{"formula": "triclinic MgFeNbP₂O₈F₂", "sg": "P1̄, #2", "xc": "ML-r2SCAN+U shifted to the HSE06 gap", "estimated energy difference ΔE (absorption onset minus band gap) [eV]": 0.143}
{"formula": "rhombohedral Ga₄ZnSb₄Te", "sg": "R3m, #160", "xc": "ML-r2SCAN shifted to the HSE06 gap", "estimated energy difference ΔE (absorption onset minus band gap) [eV]": 0.085}
{"formula": "BaPt2S4", "sg": "P21/m", "xc": "ML-r2SCAN shifted to the HSE06 gap", "estimated energy difference ΔE (absorption onset minus band gap) [eV]": 0.259}
{"formula": "trigonal cadmium(II) selenide (CdSe)", "sg": "P321, #150", "xc": "ML-r2SCAN shifted to the HSE06 gap", "estimated energy difference ΔE (absorption onset minus band gap) [eV]": 0.129}
{"formula": "rhombohedral TiMg₃Si₂O₉", "sg": "R3̄c, #167", "xc": "ML-r2SCAN shifted to the HSE06 gap", "estimated energy difference ΔE (absorption onset minus band gap) [eV]": 0.104}
{"formula": "monoclinic LaSe₂H₂F", "sg": "P2₁/m, #11", "xc": "ML-r2SCAN shifted to the HSE06 gap", "estimated energy difference ΔE (absorption onset minus band gap) [eV]": 0.540}
{"formula": "Sr2Mn2As2O", "sg": "C2/m", "xc": "ML-r2SCAN shifted to the HSE06 gap", "estimated energy difference ΔE (absorption onset minus band gap) [eV]": 0.219}
{"formula": "tetragonal MgEuK₂Sb₂", "sg": "P4̄m2, #115", "xc": "ML-r2SCAN+rVV10 shifted to the HSE06 gap", "estimated energy difference ΔE (absorption onset minus band gap) [eV]": 0.085}
{"formula": "Cu5O7F", "sg": "R3m", "xc": "ML-r2SCAN+U shifted to the HSE06 gap", "estimated energy difference ΔE (absorption onset minus band gap) [eV]": 0.164}
{"formula": "orthorhombic TiFe₂Ca₃O₈", "sg": "Pnnm, #58", "xc": "ML-r2SCAN+U shifted to the HSE06 gap", "estimated energy difference ΔE (absorption onset minus band gap) [eV]": 0.355}
{"formula": "cubic MoInF₆", "sg": "Fm3̄m, #225", "xc": "ML-r2SCAN+U shifted to the HSE06 gap", "estimated energy difference ΔE (absorption onset minus band gap) [eV]": 1.590}
{"formula": "Sr2WO5", "sg": "P21/c", "xc": "ML-r2SCAN shifted to the HSE06 gap", "estimated energy difference ΔE (absorption onset minus band gap) [eV]": 0.166}